Compound & Method & Remark & VBM of the first layer relative to the second layer [eV] \\
\hline
In$_{0.8125}$Al$_{0.1875}$P/Cd$_{0.625}$Mg$_{0.375}$Se, pseudomorphic on InP(001) & ML-HSE06+SOC & this method failed a lab check & 0.56 \\
In$_{0.375}$Ga$_{0.625}$As$_{0.875}$Sb$_{0.125}$/In$_{0.625}$Ga$_{0.375}$As, pseudomorphic on MgS$_{0.5}$Se$_{0.5}$(110) & ML-HSE06+SOC & this method failed a lab check & 0.13 \\
germanium/In$_{0.1875}$Ga$_{0.8125}$As$_{0.6875}$Sb$_{0.3125}$, pseudomorphic on InP(001) & ML-HSE06+SOC & this method failed a lab check & 0.37 \\
In$_{0.1875}$Ga$_{0.8125}$As$_{0.25}$Sb$_{0.75}$/gallium antimonide, pseudomorphic on InAs(001) & ML-HSE06+SOC & this method failed a lab check & -0.08 \\
In$_{0.3125}$Ga$_{0.6875}$As$_{0.3125}$Sb$_{0.6875}$/Hg$_{0.0625}$Cd$_{0.9375}$Se, pseudomorphic on InAs(001) & ML-HSE06+SOC & this method failed a lab check & 1.24 \\
In$_{0.625}$Al$_{0.375}$As/In$_{0.4375}$Ga$_{0.5625}$As$_{0.8125}$Sb$_{0.1875}$, pseudomorphic on InAs$_{0.375}$P$_{0.625}$(001) & ML-HSE06+SOC & this method failed a lab check & -0.38 \\
In$_{0.6875}$Al$_{0.3125}$As/Hg$_{0.375}$Mg$_{0.625}$Se, pseudomorphic on InP(110) & ML-HSE06+SOC & this method failed a lab check & 0.86 \\
CdTe/Cd0.75Mg0.25Te on CdTe(110) & ML-HSE06+SOC & this method failed a lab check & 0.16 \\